Estimates, from a fitted model

# ML-estimated θ_D [kelvin]; ML-estimated atomic volume [Å³ per atom]
Y5Al2In, 264 27.1
CaGa1.4Al0.6Pd5, 294 15.86
CdSiSb2, 223 29.2
ZrRePt, 298 16.99
La3TbIn2Hg3, 174 28.0
intermetallic Ag2Hg3, 120 20.2
SrSAl3, 377 22.0
chromium tin fluoride CrSn2F12, 293 13.47